Output of a DFT surrogate for known or invented materials.

Calculations on HfNi2Ga on Ga2AsP(001) with ML-r2SCAN with HSE06 band edges (remark: this method failed a lab check) yield an electron barrier height of 0.9 eV.
With ML-r2SCAN with HSE06 band edges, we obtain for the Y5Sn3/AlN(10-10) metal-semiconductor junction (remark: this method failed a lab check) an electron barrier height of 2.3 eV.
Calculations on the PdSb/Si(111) metal-semiconductor junction, with interfacial Se with ML-r2SCAN with HSE06 band edges (remark: this method failed a lab check) yield an electron barrier height of 0.5 eV.
Calculations on the Ag3Sn/Si(001) metal-semiconductor junction with ML-r2SCAN with HSE06 band edges (remark: this method failed a lab check) yield an electron barrier height of 0.6 eV.
Calculations on the ScRu/ZnO(000-1) metal-semiconductor junction with ML-r2SCAN with HSE06 band edges (remark: this method failed a lab check) yield an electron barrier height of -0.1 eV.
Calculations on Ti3Ir on AlN(000-1) with ML-r2SCAN with HSE06 band edges (remark: this method failed a lab check) yield an electron barrier height of 1.6 eV.
With ML-r2SCAN with HSE06 band edges, we obtain for the Gd3Si5/SiGe(110) metal-semiconductor junction (remark: this method failed a lab check; 4f levels left out) an electron barrier height of 0.7 eV.
With ML-r2SCAN with HSE06 band edges, we obtain for CrSi on Si(111), with segregated Sb (remark: this method failed a lab check) an electron barrier height of 0.3 eV.